Within ML-r2SCAN meta-GGA, a (221)-oriented surface of Ru2TiMg (Fm-3m, No. 225) is found to have a work function of 4.0 eV.
Within ML-r²SCAN+rVV10, P63mc InN(10-10) on Pmc21 AlInN2(010) [wurtzite (10-10)] (remark: this method failed a lab check) is found to have a work of separation of 2.0 J/m².
A (001)-oriented surface of K2U2O16S3 (P-42_1m, No. 113) was studied in ML-r2SCAN meta-GGA, where its surface energy equals 0.2 J/m2.
Within ML-r2SCAN meta-GGA, a-ZrO2 covered by Mo3Re (remark: a learned potential made the glass) is found to have a unrelaxed work of separation of 3.0 J/m².
PdAlSn (P4/nmm) was studied in ML-r2SCAN meta-GGA, where its plasma frequency equals 6.7 eV.
Within ML-r2SCAN meta-GGA, amorphous SiO2/HfO2 with a mixed-oxide dipole layer (75% V, 25% Ge) (remark: a learned potential made the glass; this method failed a lab check; the HfO2 is largely crystalline) is found to have a threshold shift of -0.19 V.
Within ML-r²SCAN+rVV10 with HSE06 band edges, I4/mmm Rb2CaH4(001) on Fm-3m Rb2PtCl6(111), fit 2 is found to have a valence offset (film less substrate) of 1.9 eV.
Within ML-r2SCAN meta-GGA, the interface between ScCu2Ga and AlGaN2(10-10) is found to have an interface energy of 0.0 J/m².
CuRu5Ca24O36 (P-3, No. 147) was studied in ML-r2SCAN meta-GGA, where its formation energy equals -2.7 eV/atom.
ScCuBi2S5 (Cmc2_1, No. 36) was studied in ML-SCAN, where its estimated band gap equals 0.9 eV.
Within ML-r2SCAN meta-GGA, Ga5Hg3 (P4/mmm) is found to have a bulk modulus of 51 GPa.
The (11-1) surface of AcVO4 (P2/c) was studied in ML-r²SCAN+rVV10, where its ionization energy equals 6.8 eV.
Within ML-DD-r²SCANH with spin-orbit coupling, aluminum monotelluride (AlTe) (P2_13, No. 198) is found to have an estimated band gap of 2.2 eV.
C3H4MgN3 (Pna2_1, No. 33) was studied in ML-HSE06 hybrid DFT, where its estimated band gap equals 5.5 eV.
Within ML-r²SCAN with HSE06 band edges, Mn incorporated on the Bi sublattice in SnBi12O20 (I23, No. 197) (optimal growth conditions for forming the defect) (remark: further charges may be stable) is found to have a formation energy with Fermi level in mid gap of 1.2 eV.
Within ML-r²SCAN+rVV10 with HSE06 band edges, rock salt-structured LiCl(001) with a Cr(110) overlayer is found to have an electron barrier of 3.0 eV.
Within ML-r²SCAN+rVV10, Ag2ZnLi2Cl6 (P1, No. 1) is found to have a hole mass of 3.1 m_e.
β-AlIn0.25Ga0.75O3/β-In0.25Ga1.75O3 on β-In0.25Ga1.75O3(001) was studied in an ML model of a dielectric-dependent hybrid with spin–orbit coupling (remark: this method failed a lab check), where its hole barrier from the first layer into the second equals -0.1 eV.
Within ML-r²SCAN+rVV10, Nb3SiSe6 (Pnma, No. 62) is found to have a plasma frequency of 1.5 eV.
Within ML-r2SCAN meta-GGA, a (112)-oriented surface of Al4Zn4Ba (I4/m, No. 87) is found to have a work function of 3.6 eV.
Within ML-r2SCAN meta-GGA, a (10-14)-oriented surface of PuRbF6 (R-3, No. 148) is found to have an ionization energy of 8.3 eV.
Within ML-r²SCAN+rVV10 with HSE06 band edges, I4/mcm Mo5Ge3(100) on Ia-3d Y3Al5O12(100), fit 3 (remark: this method failed a lab check) is found to have an electron barrier of 1.9 eV.
a-HfO2 covered by largely disordered CaOs, interfacial oxygen 2 nm⁻² was studied in ML-r2SCAN meta-GGA (remark: a learned potential made the glass; this method failed a lab check), where its effective work function equals 3.5 eV.
Within ML-r²SCAN+rVV10, Ge13H18S2O6 (P-1) is found to have a formation energy of -0.4 eV/atom.
CaAl2Ge2O7(OH)2·H2O (Pna2_1, No. 33) was studied in ML-r2SCAN meta-GGA, where its hole mass equals 6 m_e.
the interface between PdCoO2 and AlN(000-1) was studied in ML-r2SCAN meta-GGA, where its interface energy equals -3.7 J/m².
Within ML-r2SCAN meta-GGA, a (010)-oriented surface of Ga3Ir2La3 (Cmcm, No. 63) is found to have a work function of 2.5 eV.
A (103)-oriented surface of Sn2Np3Ge3 (I4/mmm, No. 139) was studied in ML-r²SCAN+rVV10, where its work function equals 3.8 eV.
Within ML-r²SCAN+rVV10 with HSE06 band edges, H-phase Ti2AlN(0001)/α-SeO2(100) (remark: this method failed a lab check) is found to have an electron barrier of 2.2 eV.
A (112)-oriented surface of Sn4InPd15 (P4/mmm, No. 123) was studied in ML-r2SCAN meta-GGA, where its surface energy equals 1.4 J/m2.
PdAg8Zn12Mg5 (P4/nmm, No. 129) was studied in ML-r2SCAN meta-GGA, where its plasma frequency equals 6.6 eV.
A (11-1)-oriented surface of PtLi2S3 (C2/m, No. 12) was studied in ML-r2SCAN meta-GGA, where its surface energy equals 0.6 J/m2.